Machine-learning estimates for real and hypothetical materials (not first-principles results)

- Ba8Ag5Pt (I-4): ML-r²SCAN predicted Eg 0.00 eV
- LuSb₃Se₆ (P2₁/c, no. 14): ML-r2SCAN+rVV10 predicted Eg 1.16 eV